Rough figures, taken from calculations and perturbed at random.

For the valence band offset ΔE$_{v}$ (positive if lower in CdPSe$_{3}$) for monolayer CdPSe$_{3}$ stacked on monolayer In2Se3-tet (remark: this method failed a lab check: barrier for holes), the approximate r2SCAN+rVV10 with HSE06 band edges value is about 0.84 eV.
We report the approximate HSE06 acceptor level (0/-) above E$_{v}$ for the antimony–platinum complex (Sb$_\text{Si}$–Pt$_\text{Si}$) in diamond cubic silicon as about 1.11 eV.
As for the junction between Mg$_{0.375}$Hg$_{0.625}$Se and zinc telluride, (110) orientation, at the in-plane lattice constant of GaSb, the valence band offset ΔE$_{v}$ (positive if lower in ZnTe) with approximate HSE06 + SOC comes out at -0.32 eV.
Here the 3D migration barrier for V$_\text{O}$-mediated Cl$_\text{O}$ diffusion in cubic magnesium oxide (No. 225, rock-salt, q=+3) is given by approximate r2SCAN as 2.10 eV.
The n-SBH that approximate r2SCAN with HSE06 band edges assigns to a MgGa$_{2}$ contact to indium arsenide (001) (remark: this method failed its lab check) is about -0.34 eV.
Turning to monolayer WSTe stacked on monolayer MoTeS (remark: unreliable, as it has next to no gap), the approximate r2SCAN+rVV10 with HSE06 band edges conduction band offset ΔE$_{c}$ (positive if lower in MoTeS) amounts to about 1.69 eV.
The approximate HSE06 data give the binding energy of the complex for neutral pair from neutral constituents (isolated defects minus complex) for Mg on Hf's site next to interstitial Cu in monoclinic HfO2 (P21/c) as about 6.64 eV.
Estimated per-defect segregation energy for a (10-13) ruthenium grain boundary doped with C interstitially in void 1 and substitutionally on the tightly packed Ru site (approximate r2SCAN): about -0.34 eV.
As for the B-for-Ga or B-for-In substitution at the heterointerface of In$_{0.5}$Ga$_{0.5}$As on (001)-oriented InP (1.43×10¹⁴/cm²), the dopant energy at the interface relative to that in bulk In$_{0.5}$Ga$_{0.5}$As with approximate r2SCAN comes out at -0.11 eV.
The predicted metastable transition level (4+/3+) below E$_{c}$ for N on O's site next to a vacancy of In in InGaZnO4 (P2/m, an ordered alloy) (remark: N_O–v_In(+4) may not be converged), using approximate HSE06, is 1.29 eV.
The n-SBH obtained with approximate r2SCAN+rVV10 with HSE06 band edges for Fm-3m copper (100) deposited on P-42m AgIn$_{5}$Se$_{8}$ (001) (remark: this method failed a lab check: a barrier's change between two metals on one substrate) is 0.0 eV.
The approximate r2SCAN data give the lowest energy found at a separation of 5.45 Å relative to the nearest-neighbor pair (charge state 0) for the antimony–boron complex (Sb$_\text{Si}$–B$_\text{Si}$) in diamond cubic silicon (No. 227) as about 0.40 eV.
The approximate HSE06 + SOC functional places the segregation energy ΔE$_{seg}$ vs. bulk for B substituting for Ge in plane 1 at the interface of amorphous Ti$_{0.62}$(Si,Ge)0.38 on Si$_{0.5}$Ge$_{0.5}$ (site 4, with 5 Ti, 1 Ge and 1 Si neighbors, sample 4) at -0.6 eV.
Evaluating the binding energy of the complex for neutral pair from neutral constituents (isolated defects minus complex) for the nitrogen–tantalum complex (N$_\text{i}$–Ta$_\text{Hf}$) in monoclinic hafnia (No. 14) (remark: Ta_Hf–N_i can rearrange into a lower defect; N_i can rearrange into a lower defect) with approximate HSE06 gives 2.2 eV.
When the vacancy–tantalum complex (V$_\text{W}$–Ta$_\text{W}$) in 2H-tungsten diselenide is treated with approximate r2SCAN, the binding energy of the complex for Ta$_\text{W}^{-}$ + V$_\text{W}^{0}$ -> (Ta$_\text{W}$–V$_\text{W}$)$^{-}$ (isolated defects minus complex) is about -0.17 eV.
Question: For B at film void site 2 (neighbors Ti ×3, Ge ×2, Si ×4) in a-Ti$_{0.50}$(Si,Ge)0.50/Si$_{0.5}$Ge$_{0.5}$ contact stack sample #16, what is the change in n-type Schottky barrier height in approximate HSE06 + SOC? Answer: -0.17 eV.
Property: change in n-type Schottky barrier height; system: substitutional S on Si site 6 of plane 4, with 4 Si nearest neighbors, in wide sample 8 of an amorphous Ti$_{0.50}$Si$_{0.50}$ contact to Si; approximate r2SCAN (VASP, relaxed, force limit: 0.01) value: about -0.38 eV.
System: the zirconium–nitrogen complex (Zr$_\text{La}$–N$_\text{O}$) in hexagonal lanthana (No. 164); functional: approximate HSE06; metastable donor level (+/0) below E$_{c}$: 3.7 eV.
